None of the values below was calculated or measured; each is a machine-learned estimate of what the named method would yield. Some random noise has been added.

Checked the ML-hybrid DFT (HSE06) binding energy (positive if they attract) (between neutral defects) for the Mo_Si–Hf_i pair in diamond cubic silicon and got 2.63 eV.
The ML-DFT (r2SCAN) prediction for the interface segregation energy (referenced to the dopant inside the semiconductor, negative if the best interface site attracts it) of Eu on SiGe(100) with interstitial Ta at the interface (remark: an idealized interface) is about -3.1 eV.
The ML-hybrid DFT (HSE06) prediction for the association energy (positive means attraction) for neutral defects of carbon in an interstitial position next to hafnium-site gallium in hafnon (HfSiO4) is 3.52 eV.
Turning to the complex formed when the W interstitial joins the Bi3V cluster in diamond cubic Si (Fd-3m), the ML-hybrid DFT (HSE06) neutral-interstitial binding energy amounts to 1.4 eV.
For Cu at a substitutional site adjacent to Ga at a substitutional site in germanium, the ML-hybrid DFT (HSE06) binding energy for neutral pair from neutral constituents (> 0 is attractive) is 0.1 eV.
The short answer is that the ML-hybrid DFT (HSE06) binding energy (positive if they attract) (between neutral defects) for the (Clᵢ + Taᵢ) complex in α-Ge is 0.1 eV.
Question: For Bi substituting for Si sitting between the YGa (relaxed from COD 2310244) film and the Si(111) surface (remark: an idealized interface), what is the segregation energy (minimum dopant energy over interface sites minus its energy within the semiconductor) in ML-DFT (r2SCAN)? Answer: -2.2 eV.
The ML-r2SCAN+rVV10 relaxed work of separation (impurity left on the energetically preferred surface) for the Au(111)/KCl(001) interface after the addition of 2.6e14 Ti atoms per square centimetre (remark: this method failed a lab check: a work of adhesion's change between two substrates) is about 0.70 J/m^2.
If you need the overall binding energy for the vacancy-dopant cluster B2MgV in Si (remark: all defects neutral), ML-hybrid DFT (HSE06) gives about 3.62 eV.
